Mg8Fe21Co3 (#191)
functional: ML-r²SCAN
lateral contraction ratio ν: 0.283

YSiSb2 (P4/nmm)
functional: ML-r²SCAN
L*: 78.1

ScZrGe (#139)
functional: ML-r2SCAN+rVV10
bulk modulus B: 99 GPa

Y8SnSb3Te4 (#166)
functional: ML-r2SCAN+rVV10
stiffness coefficient c33: 98 GPa